# Approximate values from a learned model

ML-r2SCAN + spin-orbit coupling run on C8H5GaO3 (P21/c) finished: conduction-band spin splitting = 0 meV
ML-r2SCAN + spin-orbit coupling run on Cs6Th2Sc3Bi3S16 (Pm) finished: conduction-band spin splitting = 15 meV
ML-r2SCAN + spin-orbit coupling run on ordered SnS0.5Se1.5 (Pm) finished: conduction-band spin splitting = 2 meV
ML-r2SCAN + spin-orbit coupling run on Sr2RuO5 (C2/c) finished: conduction-band spin splitting = 0 meV